Estimates, from a fitted model

For each compound: ML-estimated forbidden gap [eV]; ML-estimated Debye temperature [K]; ML-estimated modulus of rigidity [GPa]; ML-estimated average volume per atom [Å³ per atom]
Ba0.42Pb0.58Se: 1.28 180 22 32
Li4.49Al0.51TeO6: 4.90 600 58 9.0
Ag3BiO4: 1.01 180 16 14.8
SrNa2GeTe4 [P31, No. 144]: 1.39 160 10 32
NdTaTe3S: 0.41 170 21 28
CaBr: 2.22 220 15 29
Ga0.832In0.168As0.35Sb0.65: 0.60 270 33 27
RbCuZrS0.75Se2.25: 1.06 210 22 24
PrOF: 5.58 380 58 15.2
CsAuBr4: 1.90 97 4.7 36
Nb2H15N6Cl7 [Cmcm, No. 63]: 3.37 270 10 12.9
Y2EuBeO5 [P21/c, No. 14]: 2.80 460 74 12.3
Ba0.96Hg0.04Te: 3.01 170 18 42
Cs3Sb0.2Bi1.8Cl9: 3.04 140 7.5 33
Mg2Cu3P2O2: 1.37 360 52 12.7
Sn0.91Al0.09O2: 4.04 550 100 11.6